Ca₄As₂O [I4̄2d] / ML-DFT (r2SCAN) / hole polaron mass: 0.8 m_e
HfSi₃TeS₇ [Pmmn] / ML-r²SCAN+rVV10 and r²SCAN / hole polaron mass: 1.6 m_e